In0.1875Al0.25Ga0.5625As/In0.1875Al0.4375Ga0.375P on GaAs(110) / ML-HSE06 + SOC / estimated first layer's gap 1.4 eV
In0.3125Al0.6875As0.75Sb0.25/In0.875Al0.125As0.75P0.25 on GaSb(110) / ML-HSE06 + SOC / estimated first layer's gap 0.9 eV
GaSb/In$_{0.1875}$Al$_{0.0625}$Ga$_{0.75}$Sb heterostructure, coherently strained to (110)-oriented InP / ML-HSE06 + SOC / estimated first layer's gap 0.6 eV
Si0.96875Ge0.03125/Al0.5625Ga0.4375As0.6875P0.3125 on Si0.59375Ge0.40625(001) / ML-HSE06 + SOC / estimated first layer's gap 0.9 eV
AlSb/In$_{0.8125}$Al$_{0.125}$Ga$_{0.0625}$As$_{0.75}$Sb$_{0.25}$ heterostructure, coherently strained to (001)-oriented GaSb / ML-HSE06 + SOC / estimated first layer's gap 1.5 eV
Ge/Si$_{1-x}$Ge$_x$ (x = 0.6875) heterostructure, coherently strained to (110)-oriented Si / ML-HSE06 + SOC / estimated first layer's gap 0.31 eV
In$_x$Ga$_{1-x}$As (x = 0.125)/Zn$_{0.375}$Cd$_{0.0625}$Mg$_{0.5625}$S$_{0.4375}$Se$_{0.5625}$ heterostructure, coherently strained to (001)-oriented InP / ML-HSE06 + SOC / estimated first layer's gap 0.6 eV
In0.3125Ga0.6875As0.3125Sb0.6875/Al0.75Ga0.25As0.25Sb0.75 on GaSb(110) / ML-HSE06 + SOC / estimated first layer's gap 0.26 eV
In0.625Al0.375P/GaAs0.9375P0.0625 on Al0.1875Ga0.8125P(001) / ML-HSE06 + SOC / estimated first layer's gap 1.6 eV
CdS0.625Te0.375/Zn0.5625Cd0.4375Se on InP(001) / ML-HSE06 + SOC / estimated first layer's gap 1.2 eV
Ge/Si$_{1-x}$Ge$_x$ (x = 0.9375) heterostructure, coherently strained to (001)-oriented GaAs / ML-HSE06 + SOC / estimated first layer's gap 0.7 eV
Al$_x$Ga$_{1-x}$N (x = 0.75)/In$_x$Al$_{1-x}$N (x = 0.125) heterostructure, coherently strained to (0001)-oriented GaN / ML-HSE06 + SOC / estimated first layer's gap 4.5 eV
In$_{0.3125}$Al$_{0.125}$Ga$_{0.5625}$P/Ge heterostructure, coherently strained to (001)-oriented GaAs / ML-HSE06 + SOC / estimated first layer's gap 2.0 eV
AlAs$_{1-x}$Sb$_x$ (x = 0.25)/In$_{0.4375}$Al$_{0.4375}$Ga$_{0.125}$As$_{0.3125}$P$_{0.6875}$ heterostructure, coherently strained to (001)-oriented InP / ML-HSE06 + SOC / estimated first layer's gap 1.5 eV
GaAs$_{1-x}$Sb$_x$ (x = 0.75)/In$_{0.1875}$Al$_{0.8125}$As$_{0.9375}$Sb$_{0.0625}$ heterostructure, coherently strained to (001)-oriented GaSb / ML-HSE06 + SOC / estimated first layer's gap 0.35 eV
In0.5625Ga0.4375As/Cd0.5625Mg0.4375S0.9375Te0.0625 on Zn0.625Cd0.375Se(001) / ML-HSE06 + SOC / estimated first layer's gap 0.7 eV
In$_{0.3125}$Al$_{0.5625}$Ga$_{0.125}$Sb/In$_{0.1875}$Al$_{0.3125}$Ga$_{0.5}$Sb heterostructure, coherently strained to (001)-oriented In$_{0.6875}$Ga$_{0.3125}$As / ML-HSE06 + SOC / estimated first layer's gap 0.9 eV
In$_x$Ga$_{1-x}$N (x = 0.25)/In$_{0.125}$Al$_{0.75}$Ga$_{0.125}$N heterostructure, coherently strained to (10$\bar{1}$0)-oriented GaN / ML-HSE06 + SOC / estimated first layer's gap 2.4 eV
InP/In$_x$Al$_{1-x}$As (x = 0.4375) heterostructure, coherently strained to (110)-oriented Ge / ML-HSE06 + SOC / estimated first layer's gap 1.4 eV
InAs/In$_{0.1875}$Al$_{0.125}$Ga$_{0.6875}$Sb heterostructure, coherently strained to (001)-oriented AlAs$_{0.125}$Sb$_{0.875}$ / ML-HSE06 + SOC / estimated first layer's gap 0.26 eV
In$_{0.25}$Ga$_{0.75}$As$_{0.5625}$Sb$_{0.4375}$/Al$_x$Ga$_{1-x}$Sb (x = 0.1875) heterostructure, coherently strained to (001)-oriented GaAs$_{0.1875}$Sb$_{0.8125}$ / ML-HSE06 + SOC / estimated first layer's gap 0.37 eV
In0.8125Al0.1875P/Al0.4375Ga0.5625As on GaAs(001) / ML-HSE06 + SOC / estimated first layer's gap 1.9 eV
CdO/In$_{0.0625}$Al$_{0.8125}$Ga$_{0.125}$N heterostructure, coherently strained to (0001)-oriented ZnO / ML-HSE06 + SOC / estimated first layer's gap 0.7 eV
Cd0.6875Mg0.3125S/Al0.1875Ga0.8125As on GaAs(001) / ML-HSE06 + SOC / estimated first layer's gap 2.6 eV